Crystal, Symmetry, Theory, Bulk elastic modulus [GPa]
cubic AsIrRh, F-43m, ML-r²SCAN, 240
rhombohedral Cs3Ni7Pd2, R-3m, ML-r²SCAN, 38.0
YPd, Pm-3m, ML-r²SCAN, 98
AuNbSe4, P4/mmm, ML-r²SCAN+rVV10, 61